Task: estimate the ML-HSE06 with spin–orbit coupling result for the interface of In0.75Ga0.25As0.75Sb0.25 with In0.8125Ga0.1875As0.375Sb0.625 on InAs0.125P0.875(001) (remark: this method failed a lab check).
Answer: valence band offset (In0.75Ga0.25As0.75Sb0.25 relative to In0.8125Ga0.1875As0.375Sb0.625) -0.39 eV

Q: What does ML-HSE06 with spin–orbit coupling give for the interface of SiGe (Ge content 87.5%) with SiSn (Sn content 12.5%) on Si(110) (remark: this method failed a lab check)?
A: The valence band offset (Si0.125Ge0.875 relative to Si0.875Sn0.125) is 0.42 eV.

Task: estimate the ML-HSE06 with spin–orbit coupling result for the interface of GaAs with Zn0.375Cd0.5Mg0.125S on GaAs(001) (remark: this method failed a lab check).
Answer: valence band offset (GaAs relative to Zn0.375Cd0.5Mg0.125S) 1.59 eV

Q: What does ML-HSE06 with spin–orbit coupling give for the interface of GaAsP (P content 50%) with GaAsSb (Sb content 25%) on Ge(110) (remark: this method failed a lab check)?
A: The valence band offset (GaAs0.5P0.5 relative to GaAs0.75Sb0.25) is -0.58 eV.

Task: estimate the ML-HSE06 with spin–orbit coupling result for the interface of GaP with AlAsSb (Sb content 12.5%) on GaP(001) (remark: this method failed a lab check).
Answer: valence band offset (GaP relative to AlAs0.875Sb0.125) -0.43 eV

Q: What does ML-HSE06 with spin–orbit coupling give for the interface of ZnO with AlGaN (Al content 87.5%) on GaN(0001) (remark: this method failed a lab check)?
A: The valence band offset (ZnO relative to Al0.875Ga0.125N) is 0.58 eV.

Q: What does ML-HSE06 with spin–orbit coupling give for the interface of ZnCdSe (Zn content 37.5%) with Hg0.4375Cd0.25Mg0.3125S0.875Se0.125 on Zn0.625Cd0.375Se(001) (remark: this method failed a lab check)?
A: The valence band offset (Zn0.375Cd0.625Se relative to Hg0.4375Cd0.25Mg0.3125S0.875Se0.125) is 0.44 eV.

Task: estimate the ML-HSE06 with spin–orbit coupling result for the interface of In0.125Al0.3125Ga0.5625As with SiGe (Ge content 34.375%) on GaAs(001) (remark: this method failed a lab check).
Answer: valence band offset (In0.125Al0.3125Ga0.5625As relative to Si0.65625Ge0.34375) -0.22 eV

Task: estimate the ML-HSE06 with spin–orbit coupling result for Zn0.3125Cd0.6875Se/ZnTe on CdSe0.75Te0.25(110) (remark: this method failed a lab check).
Answer: valence band offset (Zn0.3125Cd0.6875Se relative to ZnTe) -0.70 eV

Task: estimate the ML-HSE06 with spin–orbit coupling result for Zn0.9375Mg0.0625Se/In0.5625Al0.0625Ga0.375P on In0.25Ga0.75As(001) (remark: this method failed a lab check).
Answer: valence band offset (Zn0.9375Mg0.0625Se relative to In0.5625Al0.0625Ga0.375P) -0.44 eV

Q: What does ML-HSE06 with spin–orbit coupling give for the interface of MgSTe (Te content 37.5%) with InAlAs (In content 75%) on InAs(110) (remark: this method failed a lab check)?
A: The valence band offset (MgS0.625Te0.375 relative to In0.75Al0.25As) is -0.94 eV.

Q: What does ML-HSE06 with spin–orbit coupling give for the interface of In0.375Al0.0625Ga0.5625As with ZnSTe (Te content 18.75%) on GaAs(001) (remark: this method failed a lab check)?
A: The valence band offset (In0.375Al0.0625Ga0.5625As relative to ZnS0.8125Te0.1875) is 0.89 eV.